Surrogate-model predictions

Task: estimate the surrogate HSE06 result for a complex of tantalum on the hafnium site and interstitial lithium in monoclinic HfO2 (P21/c) (remark: shallow levels aren't counted).
Answer: (+2/+1) level measured from the valence band maximum 4.24 eV

Task: estimate the surrogate HSE06 result for a nearest-neighbor pair of an iron interstitial and a missing silicon atom in α-quartz SiO2.
Answer: pair binding energy at total charge -4 2.02 eV

Q: What does ML-HSE06 give for a complex of P substituting for O and an O_i interstitial in hexagonal La2O3 (P-3m1)?
A: The fixed-charge binding energy (q = -3) is 0.26 eV.

Q: What does estimated HSE06 give for Hf on Sc's site next to interstitial Be in cubic Sc2O3?
A: The binding energy associated with Hf_Sc(0) + Be_i(0) → Hf_Sc–Be_i(0) is 0.51 eV.

Task: estimate the ML-HSE06 result for C on O's site next to W on Al's site in theta-Al2O3 (remark: shallow levels aren't counted).
Answer: 0/-1 ionization level above the VBM 4.68 eV

Q: What does ML-estimated HSE06 give for an interstitial Ga atom paired with C on the Ga sublattice at nearest-neighbour distance in β-Ga2O3 (remark: shallow levels aren't counted)?
A: The energy of the +1/0 transition above the valence band top is 3.85 eV.

Task: estimate the estimated HSE06 result for Mn in place of one Ga atom next to N on the Ga site in wurtzite GaN.
Answer: binding energy (positive if they attract) (Fermi level at the valence band's top) -0.48 eV

Q: What does estimated HSE06 give for the P_Al-Ti_Al pair in wurtzite AlN (P63mc) (remark: shallow levels aren't counted)?
A: The energy of the 0/-1 transition above the valence band top is 4.76 eV.

Task: estimate the surrogate HSE06 result for N on O's site next to a vacancy of Zr in monoclinic ZrO2 (P21/c) (remark: shallow levels aren't counted).
Answer: +4/+3 ionization level above the VBM 0.42 eV

Q: What does ML-estimated HSE06 give for mobile interstitial Be, q = +2 in CaF2 (fluorite-type)?
A: The rate-limiting migration barrier is 0.95 eV.

Q: What does surrogate HSE06 give for the Pd_Si substitutional defect paired with one Cu atom in an interstitial position at nearest-neighbour distance in c-Si?
A: The stabilization energy of the pair in Pd_Si(-1) + Cu_i(+1) → Pd_Si–Cu_i(0) is 0.87 eV.

Q: What does ML-HSE06 give for the F_C-Sr_C complex in 4H-SiC?
A: The binding energy (positive if they attract) (between neutral defects) is 3.82 eV.